Learned estimates of DFT results for materials that may not exist (not simulated directly).

Q: What does ML-r²SCAN+U give for W₃Si₂O₁₃ in P1̄?
A: The estimated E_gap is 2.5 eV.

Q: What does ML-r²SCAN give for Ca2Al5Zn2Cr5Au2 in R-3m?
A: The estimated E_gap is 0.0 eV.